Machine-learning estimates, not calculations

Compound & Space group & System & Method & Remark & Result \\
\hline
ceria (CeO2) & Fm-3m & Ge_Ce-Ni_i pair & estimated HSE06 & shallow levels aren't counted & E(0/-2) − E_VBM 3.1 eV \\
InGaZnO4 & P2/m & vacancy on the In sublattice directly beside substitutional Si on the Ga site, an ordered alloy & ML-predicted HSE06 & shallow levels aren't counted & ε(+1/-1) − E_V 1.08 eV \\
wurtzite GaN & - & empty Ga lattice site paired with the Na_i defect at nearest-neighbour distance & surrogate HSE06 & shallow levels aren't counted & -1/-2 thermodynamic level (from VBM) 1.52 eV \\
C & Fd-3m & In_C-Pd_C complex & surrogate HSE06 & shallow levels aren't counted & position of the -2/-3 level above the VBM 5.2 eV \\
low quartz (SiO2) & - & Be_Si-F_i complex & estimated HSE06 & shallow levels aren't counted & transition level above valence band (-1/-2) 4.38 eV \\
wurtzite AlN & P63mc & As on the N sublattice as a nearest neighbour of the In-on-Al substitution & ML-predicted HSE06 & shallow levels aren't counted & transition level above valence band (+3/+2) 0.53 eV \\
cubic Y2O3 & Ia-3 & single Ga atom replacing Y and Zn occupying one Y site side by side & ML-predicted HSE06 & shallow levels aren't counted & ε(+1/0) referenced to the valence band edge 1.05 eV \\
zinc-blende ZnTe & - & 1NN complex of the P-on-Te substitution with Zr at a site normally held by Zn & ML-predicted HSE06 & shallow levels aren't counted & (+1/-1) level measured from the valence band maximum 1.62 eV \\